Estimates for ideal, clean interfaces

At the ML-predicted r²SCAN+rVV10 level, P4/nmm CaHI(001) on I4/mmm Sr3Ti2O7(001) shows an ideal work of separation (W_sep) of 0.34 J m-2. At the ML-predicted r²SCAN+rVV10 level, a film of PdCoO₂(0001) on Ag(100) shows an ideal work of separation (W_sep) of 3.21 J m-2.